{"compound": "Mn3Al3Ru6Au3Se28", "space_group": "P2/m", "method": "ML-r2SCAN meta-GGA", "F_vib including zero-point energy at 50 K [meV atom⁻¹]": 30}
{"compound": "Ca2InGeP", "space_group": "P2_1/m", "method": "ML-r2SCAN meta-GGA", "F_vib including zero-point energy at 50 K [meV atom⁻¹]": 29}
{"compound": "Sr3Po2O7", "space_group": "I4/mmm", "method": "ML-r2SCAN meta-GGA", "F_vib including zero-point energy at 50 K [meV atom⁻¹]": 45}
{"compound": "EuScTeO6", "space_group": "P-31c", "method": "ML-r2SCAN+U", "F_vib including zero-point energy at 50 K [meV atom⁻¹]": 68}
{"compound": "GeSe2NCl3", "space_group": "Pbam", "method": "ML-r2SCAN+rVV10", "F_vib including zero-point energy at 50 K [meV atom⁻¹]": 40}
{"compound": "Li2MgZnN2", "space_group": "R3m", "method": "ML-r2SCAN meta-GGA", "F_vib including zero-point energy at 50 K [meV atom⁻¹]": 72}
{"compound": "BaSr3RuO6", "space_group": "P2/m", "method": "ML-r2SCAN meta-GGA", "F_vib including zero-point energy at 50 K [meV atom⁻¹]": 49}
{"compound": "PdSnI6", "space_group": "R-3", "method": "ML-r2SCAN meta-GGA", "F_vib including zero-point energy at 50 K [meV atom⁻¹]": 13}
{"compound": "Tb3ONS2", "space_group": "C2/m", "method": "ML-r2SCAN meta-GGA", "F_vib including zero-point energy at 50 K [meV atom⁻¹]": 47}
{"compound": "Y2Te3", "space_group": "P-31c", "method": "ML-r2SCAN+rVV10", "F_vib including zero-point energy at 50 K [meV atom⁻¹]": 19}
{"compound": "Ba2SrGa2As4", "space_group": "C2/m", "method": "ML-r2SCAN+rVV10", "F_vib including zero-point energy at 50 K [meV atom⁻¹]": 22}
{"compound": "Mg2Nb2O7", "space_group": "C2/m", "method": "ML-r2SCAN meta-GGA", "F_vib including zero-point energy at 50 K [meV atom⁻¹]": 70}
{"compound": "Ho2Te4As4RuPb", "space_group": "P4mm", "method": "ML-r2SCAN meta-GGA", "F_vib including zero-point energy at 50 K [meV atom⁻¹]": 21}
{"compound": "LiHgPSe4", "space_group": "I-4", "method": "ML-r2SCAN meta-GGA", "F_vib including zero-point energy at 50 K [meV atom⁻¹]": 32}
{"compound": "Ba2YFe3O8", "space_group": "P4/mmm", "method": "ML-r2SCAN+U", "F_vib including zero-point energy at 50 K [meV atom⁻¹]": 56}
{"compound": "CdZn2As2", "space_group": "P-3m1", "method": "ML-r2SCAN meta-GGA", "F_vib including zero-point energy at 50 K [meV atom⁻¹]": 21}
{"compound": "Si20H20ZnIr2O8", "space_group": "P-1", "method": "ML-r2SCAN+rVV10", "F_vib including zero-point energy at 50 K [meV atom⁻¹]": 139}
{"compound": "BiTeO4", "space_group": "C2", "method": "ML-r2SCAN meta-GGA", "F_vib including zero-point energy at 50 K [meV atom⁻¹]": 61}
{"compound": "Ba3Ti2CoNiF18", "space_group": "P-42m", "method": "ML-r2SCAN+U", "F_vib including zero-point energy at 50 K [meV atom⁻¹]": 49}
{"compound": "KSbO2", "space_group": "Pbcm", "method": "ML-r2SCAN meta-GGA", "F_vib including zero-point energy at 50 K [meV atom⁻¹]": 49}
{"compound": "NaLi3In4O16", "space_group": "P-1", "method": "ML-r2SCAN meta-GGA", "F_vib including zero-point energy at 50 K [meV atom⁻¹]": 68}
{"compound": "S14H14MnN2Ge8", "space_group": "P-1", "method": "ML-r2SCAN+rVV10", "F_vib including zero-point energy at 50 K [meV atom⁻¹]": 131}
{"compound": "Ag6VF12", "space_group": "Pnma", "method": "ML-r2SCAN meta-GGA", "F_vib including zero-point energy at 50 K [meV atom⁻¹]": 36}
{"compound": "Lu2W2O7", "space_group": "P1", "method": "ML-r2SCAN+U", "F_vib including zero-point energy at 50 K [meV atom⁻¹]": 64}
{"compound": "Ba8YSc3Si4O24", "space_group": "P2_1/m", "method": "ML-r2SCAN meta-GGA", "F_vib including zero-point energy at 50 K [meV atom⁻¹]": 64}
{"compound": "Nd4N2Se3", "space_group": "C2/c", "method": "ML-r2SCAN+rVV10", "F_vib including zero-point energy at 50 K [meV atom⁻¹]": 36}
{"compound": "K4Na2WO6", "space_group": "P2_1/c", "method": "ML-r2SCAN meta-GGA", "F_vib including zero-point energy at 50 K [meV atom⁻¹]": 50}
{"compound": "Cd5Ga6", "space_group": "C2/m", "method": "ML-r2SCAN meta-GGA", "F_vib including zero-point energy at 50 K [meV atom⁻¹]": 17}
{"compound": "N", "space_group": "P6_3/mmc", "method": "ML-r2SCAN+rVV10", "F_vib including zero-point energy at 50 K [meV atom⁻¹]": 85}
{"compound": "Ni2FeO2(BO3)", "space_group": "Cmcm", "method": "ML-r2SCAN+U", "F_vib including zero-point energy at 50 K [meV atom⁻¹]": 84}
{"compound": "Ba2Zn2IF7", "space_group": "P2_1/m", "method": "ML-r2SCAN meta-GGA", "F_vib including zero-point energy at 50 K [meV atom⁻¹]": 36}
{"compound": "FeNbN", "space_group": "P4/nmm", "method": "ML-r2SCAN meta-GGA", "F_vib including zero-point energy at 50 K [meV atom⁻¹]": 57}